Estimated by a model fitted to DFT

compound & symmetry & case & functional & result \\
\hline
InP & F-43m & C_P–V_P complex carrying total charge 0, zinc-blende & ML-r2SCAN & rate-limiting migration barrier 2.21 eV \\
monoclinic ZrO2 & - & N on O moving with a neighbouring V_O, q = +3 & ML-predicted r2SCAN & migration barrier 1.83 eV \\